compound	space group	method	bulk over shear modulus
AlGaAg₄B₂S₈	C2/m	ML-r2SCAN	3.51
NiB₃O₄(OH)₃	C222₁	ML-r2SCAN	1.71